Estimated by a model fitted to DFT

molybdenum dioxide (001) [P4_2/mnm] with a palladium monotelluride (0001) [P6_3/mmc] overlayer was studied in ML-r2SCAN+rVV10, where its interfacial work of separation equals 1.47 J/m2.
P6/mmm SrPd5(10-10) on P63/mmc V2AlC(0001) was studied in ML-r2SCAN+rVV10, where its interfacial work of separation equals 4.56 J/m2.